compound, symmetry, functional, electronic permittivity
MgPtO3, R3c, ML-HSE06, 6.58
strontium lutetium oxide, P2/m, ML-HSE06, 3.56